Estimated by a model fitted to DFT

## cubic Ag(111) covered by orthorhombic Ti₃B₄(001)
ML-estimated r2SCAN+rVV10 results
work of separation: 2.39 J/m²

## orthorhombic FeP₂(101) covered by cubic TbMg(110)
ML-estimated r2SCAN+rVV10 results
remark: this method failed a lab check: work of separation
work of separation: 3.21 J/m²